Properties predicted by machine learning for materials that may not exist (not first-principles results)

RbGeIn [P63mc]; ML-r2SCAN meta-GGA; high-frequency dielectric constant ε∞ (r2SCAN): 15.3